# Properties predicted by machine learning for known or invented materials

Calculations on tetragonal AlPt5Si (No. 123) with ML-PBEsol + SOC yield a resistivity at 300 K of 20.9 μΩ cm.
Calculations on Rb4SrF6 (R-3c) with ML-r2SCAN meta-GGA yield an electron effective mass of 0.53 m_e.